| Formula | Symmetry | System | Functional | Remark | Result |
|---|---|---|---|---|---|
| Sc2MoO6 | P-31m | Co on Mo's site | ML-r2SCAN with HSE06 band edges | further charges may be stable | (0/+1) charge transition level above the VBM 0.8 eV |
| Ta4FeMoRh2 | Pmmm, orthorhombic | neutral vacant tantalum site, at the Ta-rich extreme | ML-r2SCAN | - | ΔEf 2.3 eV |